Machine-learned estimates follow: all values approximate what the named method would give, and none is a calculation or measurement. Some random noise has been added.

With exchange and correlation described by ML-HSE06, the binding energy (neutral pair relative to its separate neutral parts, positive if bound) for the Ga_La substitutional defect next to one Nb atom in place of a host La atom in rhombohedral LaAlO3 is 1.5 eV.
The full dissociation energy (cost of separating the cluster into a vacancy and individual dopants, all neutral) obtained with ML-HSE06 for a vacant site bordered by one Te and three Sb in substitutional positions in Si (Fd-3m) is about 7.3 eV.
Based on ML-HSE06, the pair binding energy for interstitial vanadium next to the F-on-N substitution in bulk hexagonal BN (remark: all defects neutral) is estimated at 3.2 eV.
With exchange and correlation described by ML-HSE06, the capture energy (drop in energy on adding one neutral interstitial to the neutral cluster) for interstitial Zr added to the Sb3V cluster in Ge (Fd-3m) is 2.0 eV.
The value we adopt for the ML-HSE06 defect binding energy (pair and separate parts all uncharged, positive means bound) of a single Mn atom replacing Ge immediately neighbouring Ta on the Ge sublattice in germanium is 2.17 eV.
At the ML-HSE06 level, the neutral-state binding energy for a pair of adjacent defects in SiGe comprising the Cr-on-Si substitution and the Mn_Ge substitutional defect is 2.2 eV.
According to ML-r2SCAN, the relaxed separation work (lower of the values for leaving the impurity on the film or on the substrate) for the Au(111)/RuO2(101) (rutile structure) interface with H at 1/2 monolayer coverage (remark: not checked against measurements) equals about 0.3 J/m².
The ML-r2SCAN result for the energy of segregation (dopant at the optimal interface site minus dopant in the semiconductor) of Ag at an interstitial site placed at the Ta-on-Ge(001) interface (remark: an idealized interface) is -1.8 eV.
